Compound & Space group & Theory & Remark & Result \\
\hline
amorphous Si60Al32Zr8 oxynitride with 41% N & - & ML-r2SCAN meta-GGA & a learned potential made the glass & DC dielectric constant 8.4 \\
La2Cu2Ga3 & Cmcm & ML-r2SCAN meta-GGA & - & ħω_p 2.74 eV \\
a-Ge$_{0.17}$Te$_{0.56}$S$_{0.27}$ & - & ML-r2SCAN+rVV10 & a learned potential made the glass & elastic modulus 18.4 GPa \\
a-Mg$_{0.57}$Si$_{0.18}$Sb$_{0.25}$ & - & ML-r2SCAN+rVV10 & a learned potential made the glass & volumetric mass density 3.31 g/cm³ \\